Neural-network predictions for possibly hypothetical materials (not calculations)

ML-r²SCAN run on La3AlS6 (Cmc21, No. 36) finished: maximum effective transverse piezoelectric coefficient e31,f = 0.130 C/m2